* Ni5WTa4 (P4/mmm): ML-r2SCAN meta-GGA imaginary part of the interband dielectric function at 1 eV 40.3